Estimated by a model fitted to DFT

{"compound": "P42/mnm SnO2(100)/Pna21 MgSiN2(100) interface", "method": "ML-estimated r2SCAN+rVV10", "work of separation [J/m²]": 2.5}
{"compound": "Ta(110) on top of N-terminated antiperovskite-structured Ti3AlN(001)", "method": "ML-estimated r2SCAN+rVV10", "remark": "this method has passed no lab check, and failed one on pairs that react", "work of separation [J/m²]": 3.81}
{"compound": "P-3m1 Ho2O2Se(0001)/P-6c2 BaTiSi3O9(0001) interface", "method": "ML-estimated r2SCAN+rVV10", "work of separation [J/m²]": 1.39}
{"compound": "I4/mcm Hf2Si(101)/Cmc21 Ca3Ti2O7(110) interface", "method": "ML-estimated r2SCAN+rVV10", "remark": "this method failed a lab check: work of separation", "work of separation [J/m²]": 1.71}
{"compound": "P63/mmc Mg(10-11)/P-3m1 La2O2S(01-11) interface", "method": "ML-estimated r2SCAN+rVV10", "remark": "this method failed a lab check: work of separation", "work of separation [J/m²]": 0.73}
{"compound": "P63/mmc Dy(0001)/Pm-3n V3Sb(110) interface", "method": "ML-estimated r2SCAN+rVV10", "work of separation [J/m²]": 3.5}
{"compound": "Fm-3m Al(110)/C2/m TiO(201) interface", "method": "ML-estimated r2SCAN+rVV10", "work of separation [J/m²]": 1.88}
{"compound": "P-6m2 ZrTe(10-11)/P63/mmc CuS(0001) interface", "method": "ML-estimated r2SCAN+rVV10", "work of separation [J/m²]": 2.49}
{"compound": "P21212 Pd7Se4(010)/I4/mmm Ba2ZrS4(110) interface", "method": "ML-estimated r2SCAN+rVV10", "remark": "this method failed a lab check: work of separation", "work of separation [J/m²]": 1.17}
{"compound": "Pa-3 PdAs2(100)/Pa-3 ZnSe2(100) interface", "method": "ML-estimated r2SCAN+rVV10", "remark": "this method failed a lab check: work of separation", "work of separation [J/m²]": 0.64}
{"compound": "Fm-3m KH(100)/P43212 Cu2S(101) interface", "method": "ML-estimated r2SCAN+rVV10", "work of separation [J/m²]": 0.73}
{"compound": "CuAu(101) on top of M′-fergusonite-structured YTaO4(−111)", "method": "ML-estimated r2SCAN+rVV10", "remark": "this method failed a lab check: a work of adhesion's change between two substrates", "work of separation [J/m²]": 0.76}
{"compound": "I4/mcm Ta5Si3(110)/P21/m Nb2Se3(10-1) interface", "method": "ML-estimated r2SCAN+rVV10", "work of separation [J/m²]": 1.98}
{"compound": "Pnma Cr3C2(001) on Pm-3m TaIr3(100)", "method": "ML-estimated r2SCAN+rVV10", "work of separation [J/m²]": 6.21}
{"compound": "Fm-3m Al(110)/Fdd2 Ba3P4(010) interface", "method": "ML-estimated r2SCAN+rVV10", "remark": "this method failed a lab check: work of separation", "work of separation [J/m²]": 0.8}
{"compound": "Pm-3m MgAg(110)/Fm-3m ZrN(100) interface", "method": "ML-estimated r2SCAN+rVV10", "work of separation [J/m²]": 1.56}
{"compound": "P63/mcm Ti5Si3(10-11) on Fm-3m K2Pt(110)", "method": "ML-estimated r2SCAN+rVV10", "remark": "this method failed a lab check: work of separation", "work of separation [J/m²]": 1.69}
{"compound": "P63/mmc Ti2InN(0001)/Fd-3m HfMo2(100) interface", "method": "ML-estimated r2SCAN+rVV10", "work of separation [J/m²]": 4.48}
{"compound": "P-6m2 LiPd(10-11)/P42/mnm MoO2(001) interface", "method": "ML-estimated r2SCAN+rVV10", "work of separation [J/m²]": 2.28}
{"compound": "I4/mcm CuAl2(101) on Fm-3m TiC(100)", "method": "ML-estimated r2SCAN+rVV10", "work of separation [J/m²]": 2.4}
{"compound": "Im-3m W(100)/Pm-3m ScPd3(100) interface", "method": "ML-estimated r2SCAN+rVV10", "work of separation [J/m²]": 4.39}
{"compound": "Re(0001) on top of fluorite-structured CoSi2(110)", "method": "ML-estimated r2SCAN+rVV10", "remark": "this method has passed no lab check, and failed one on pairs that react", "work of separation [J/m²]": 4.59}
{"compound": "Pm-3m LaZn(100)/I4/mcm Mo2B(001) interface", "method": "ML-estimated r2SCAN+rVV10", "work of separation [J/m²]": 3.84}
{"compound": "P-421c Pd4Se(001)/P-31m PbSb2O6(10-12) interface", "method": "ML-estimated r2SCAN+rVV10", "remark": "this method failed a lab check: work of separation", "work of separation [J/m²]": 1.68}